TiZr<sub>2</sub>Ga in P4/mmm / ML-DFT (r2SCAN) / formation energy with spin-orbit coupling -0.33 eV/atom